# A fitted model's guesses

[an ML model of the study of a defect (r²SCAN, against HSE06's band edges)] ZnBeS₂ (zinc beryllium sulfide) (R3m), substitutional O on the S site (OS) (remark: further charges may be stable): mid-gap defect formation energy in the most favourable chemical-potential limit = 1.56 eV
[ML-r²SCAN+rVV10 with HSE06 band edges] Mg₂Zr₂TiPb₂S₁₀ (C2/m), substitutional Al on the Ti site (AlTi), defect formation energy minimized over growth conditions (remark: further charges may be stable): midgap formation energy = 0.41 eV